Surrogate-model predictions

Within estimated r2SCAN+rVV10, CsCl-type TbZn(110) on tetragonal AgTcO$_{4}$(112) (remark: this method failed a lab check: work of separation) is found to have a work of separation W$_{sep}$ of 3.41 J/m².